Estimates, from a fitted model

# ML-estimated band gap [eV]; ML-estimated shear modulus [GPa]
Al<sub>0.23</sub>Ga<sub>0.77</sub>As = 1.7, 45.1
ferric molybdate (Fe<sub>2</sub>Mo<sub>3</sub>O<sub>12</sub>) = 2.2, 24.7
F<sub>11</sub>La<sub>3</sub>Pb = 6.4, 34.7
AgZn<sub>0.04</sub>Mn<sub>0.96</sub>TeO<sub>6</sub> = 1.4, 37.0
Sr<sub>2</sub>Ga<sub>0.96</sub>Al<sub>0.04</sub>NbO<sub>6</sub> = 3.8, 70
BeGd<sub>4</sub>Rb<sub>4</sub>S<sub>19</sub>Sb<sub>4</sub> = 2.2, 14.6
CoCs<sub>6</sub>F<sub>24</sub>Ga<sub>4</sub>Hf = 4.7, 17.0
AgGa<sub>0.95</sub>In<sub>0.05</sub>S<sub>2</sub> = 2.6, 20.3
CuTi<sub>0.45</sub>Sn<sub>1.55</sub>S<sub>4</sub> = 0.75, 26.9
In3ScSe6 = 1.4, 18.2
Cu<sub>2</sub>ZnSn<sub>0.71</sub>Ge<sub>0.29</sub>Se<sub>4</sub> = 1.1, 25.9
monoclinic CuC<sub>2</sub>Cl<sub>3</sub>O<sub>0.06</sub>N<sub>0.94</sub> [C2/c] = 2.7, 5.2
NaGaTe0.06S1.94 = 3.3, 14.0
AsMg = 1.1, 31.1
CoGeLi<sub>2</sub>O<sub>4</sub> = 3.6, 42.9
K<sub>0.99</sub>Pd<sub>0.01</sub>TbSe<sub>4</sub> = 1.6, 18.7
O<sub>4</sub>PbSe<sub>2</sub>Ti = 2.4, 26.2
MnFe0.04Al0.96CrO4 = 3.0, 78
monoclinic BiH<sub>2</sub>IO<sub>2</sub> [P2<sub>1</sub>/m] = 2.7, 14.2
LiCr(WO4)2 = 2.5, 69
IrO<sub>39</sub>Sb<sub>25</sub> = 2.4, 23.2
SnTe<sub>3</sub>Tl<sub>2</sub> = 0.34, 11.0
Co0.9Ni0.1C2S2N2 = 3.0, 13.0
As<sub>4</sub>Os = 0.29, 91